Estimates for ideal, clean interfaces

ML-r2SCAN+rVV10 predicts that a Ta4AlC3 (0001)/Ni3Sn4 (001) stack has a work of separation of 3.52 J m-2.
ML-r2SCAN+rVV10 predicts that Fm-3m Cu(100) on R-3 CaPdF6(10-11) (remark: this method failed a lab check: work of separation) has a work of separation of 2.47 J m-2.